Estimates for ideal, clean interfaces

| formula | functional | remark | W_sep [J m⁻²] |
|---|---|---|---|
| monoclinic MgMoO4(010)/tetragonal Sr4P2O(001) interface | surrogate r2SCAN+rVV10 | - | 0.48 |
| TiAl-terminated Ti3AlC(001)–Ce(111) interface | surrogate r2SCAN+rVV10 | this method has passed no lab check, and failed one on pairs that react | 2.56 |
| hexagonal Pd2Si(10-10)/hexagonal InGaO3(10-12) interface | surrogate r2SCAN+rVV10 | this method failed a lab check: work of separation | 2.46 |
| cubic ScAs(100)/monoclinic CoGe(001) interface | surrogate r2SCAN+rVV10 | - | 2.54 |
| hexagonal AuSn(0001)/trigonal SnS2(0001) interface | surrogate r2SCAN+rVV10 | this method failed a lab check: work of separation | 0.61 |
| cubic Co2MnSn(111)/cubic BaF2(111) interface | surrogate r2SCAN+rVV10 | this method failed a lab check: work of separation | 1.16 |
| cubic Cu(100)/tetragonal RuO2(100) interface | surrogate r2SCAN+rVV10 | - | 1.99 |
| tetragonal PdHg(101)/triclinic Mg2V2O7(001) interface | surrogate r2SCAN+rVV10 | this method failed a lab check: work of separation | 0.58 |
| hexagonal Ta2GaC(0001)/cubic ScS(100) interface | surrogate r2SCAN+rVV10 | - | 2.37 |
| cubic BeS(100)/cubic NaI(100) interface | surrogate r2SCAN+rVV10 | - | 0.36 |
| cubic LiTl(110)/cubic Na2Se(110) interface | surrogate r2SCAN+rVV10 | this method failed a lab check: work of separation | 0.8 |
| monoclinic MoTe2(001)/orthorhombic CrB(111) interface | surrogate r2SCAN+rVV10 | - | 1.05 |
| CeO2(111)–Fe(110) interface | surrogate r2SCAN+rVV10 | this method failed a lab check: a work of adhesion's change between two substrates | 2.25 |
| rhombohedral PdCoO2(01-12)/orthorhombic BaZnOS(010) interface | surrogate r2SCAN+rVV10 | this method failed a lab check: work of separation | 1.31 |
| orthorhombic SrSn(111)/orthorhombic WP2(010) interface | surrogate r2SCAN+rVV10 | - | 1.32 |
| Ni(111) on RuSi(110) (caesium chloride structure) | surrogate r2SCAN+rVV10 | this method has passed no lab check, and failed one on pairs that react | 3.99 |